Rough figures, taken from calculations and perturbed at random.

For ML Bi2Se3 in contact with NiAl(110) (remark: the sheet didn't stay whole; this method failed a lab check: a barrier's change between two contacts, against spectra), the electron Schottky barrier expected from approximate r2SCAN+rVV10 with HSE06 band edges is -1.0 eV.
Approximate PBE0 predicts the double acceptor level (2-/-) above Ev for the Hf–Sr complex (Hf_La–Sr_La) in hexagonal lanthanum oxide to be 5.25 eV.
For Li in an interfacial interstitial site of the Ge-on-Si(001) heterostructure (areal density 1.69 × 10¹⁴ cm⁻²), the approximate DFT-HSE06 impurity energy in bulk germanium relative to bulk silicon is 0.0 eV.
The approximate r2SCAN (VASP, relaxed, k points: 4, spin orbit: False) result for the change in electron Schottky barrier height of the Si0.5Ge0.5/amorphous Ni0.50(Si,Ge)0.50 interface (sample 1) with In in place of Si at site 2 of layer 2 (neighboring atoms: 2 Ge and 2 Si) is about 0.3 eV.
Applied to an Y/InAlAs2(001) Schottky junction (remark: this method failed a lab check: a barrier's change between two contacts on one III–V crystal; this method failed a lab check: a barrier's change between two nitrides or other such compounds on Si or Ge), approximate r2SCAN with HSE06 band edges gives the hole Schottky barrier as about 1.0 eV.
Approximate r2SCAN+rVV10 with HSE06 band edges valence band discontinuity ΔEv (positive if higher in PbI2) for monolayer SnSe2 stacked on monolayer PbI2 (remark: this method failed a lab check: barrier for holes): about -0.26 eV.
Turning to a vacancy of Si next to interstitial H in Si2N2O (Cmc21) (remark: the host may rearrange around v_Si–H_i(+1); v_Si can rearrange into a lower defect), the approximate DFT-r2SCAN binding energy of the complex (positive if bound) for V_Si[0] + H_i[+] -> (V_Si–H_i)[+] amounts to 2.29 eV.
Result for the Si–vacancy complex (Si_Al–V_Al) in θ-alumina (C2/m, no. 12) (remark: the host may rearrange around Si_Al–v_Al(+2); the host may rearrange around Si_Al–v_Al(+1)), approximate DFT-HSE06 level, double donor level (+/2+) below Ec: about 6.70 eV.
The approximate HSE06 (VASP, unrelaxed) number for the change in electron Schottky barrier height of the Al dopant occupying Si site 1 in plane 1 of an amorphous Ti0.50Si0.50 contact to Si (1 Ti and 4 Si nearest neighbors, sample 23) is 0.3 eV.
With exchange and correlation described by approximate dielectric-dependent hybrid+SOC, the valence band discontinuity ΔEv (positive if higher in PbZr0.25Sn0.75O3) for PbZr0.25Sn0.75O3/BaZrO3 on BaSn0.75Ti0.25O3(001) is about 0.98 eV.
For the conduction band discontinuity ΔEc (positive if higher in CdZnTe2) of P-4m2 CdZnTe2(100) [zincblende (110)] on P21/m PbTi3O7(100), approximate r2SCAN+rVV10 with HSE06 band edges yields -0.7 eV.
With the approximate r2SCAN+rVV10 functional, the work of separation W_sep for cubic TbAs(100)/cubic RuSi(100) (remark: this method failed a lab check: work of separation) works out to 2.4 J m⁻².
Based on approximate DFT-r2SCAN, the migration barrier for 3D diffusion for V_Al-mediated Si_Al diffusion in zinc-blende aluminum arsenide (F-43m, no. 216, charge state -2) is estimated at about 1.92 eV.
As for B migration by the interstitial mechanism in GaAs (F-43m, zinc-blende, charge -1), the migration barrier for 3D diffusion with approximate DFT-r2SCAN comes out at 1.06 eV.
Modelling Sn substituting for Ge or Si at the Si0.5Ge0.5/Si(110) heterointerface (areal density 1.19 × 10¹⁴ cm⁻²) (remark: the alloy is an ordered stand-in) with approximate DFT-r2SCAN, one finds that the impurity segregation energy (interface minus bulk Si0.5Ge0.5) is 0.0 eV.
If you need the impurity energy in bulk Si0.5Ge0.5 relative to bulk silicon for C substituting for Ge or Si at the Si0.5Ge0.5/Si(110) heterointerface (areal density 1.19 × 10¹⁴ cm⁻²) (remark: the alloy is an ordered stand-in), approximate DFT-HSE06 gives about 0.25 eV.
